# Approximate values from a learned model for materials that may not exist

ML-r2SCAN run on film of Cu3Hf on a-Al2O3 (remark: a learned potential made the glass) finished: work per unit area to separate the interface without relaxation = 1.75 J/m^2